ML estimates for possibly hypothetical materials (not calculations)

* CoZr7O16 (P1): ML-hybrid DFT (HSE06) birefringence 0.129
* MgSnSeS (Pmm2): ML-r²SCAN+rVV10 shifted to the HSE06 gap estimated excess of the optical onset over the energy gap 0.440 eV